CoO (space group Pbcm), (102) surface, from the bulk band edges by ML-HSE06 → E$_{vac}$ − E$_{VBM}$ 5.7 eV
MgPdF6 (space group I4/mmm), (101) surface, from the bulk band edges by ML-HSE06 → E$_{vac}$ − E$_{VBM}$ 11.2 eV
RbYS$_{2}$(10-14) with a tantalum disilicide (0001) overlayer by ML-r²SCAN+rVV10 with HSE06 band edges (remark: this method failed a lab check) → Schottky barrier Φ$_{n}$ 0.8 eV
BaTb$_{2}$O$_{4}$ (space group C2/m, #12) by ML-r²SCAN → ε$_{∞}$ 3.9